| Compound | Symmetry | Method | Mean electron effective mass [m_e] |
|---|---|---|---|
| La17Al4Ge9N33 | F-43m | ML-r2SCAN meta-GGA | 1.16 |
| CaGe4O9 | P321 | ML-r2SCAN meta-GGA | 0.39 |
| KGaP2O7 | P21/c | ML-r2SCAN meta-GGA | 0.52 |
| C14H15Br2NO | P-1 | ML-r2SCAN+rVV10 | 5.9 |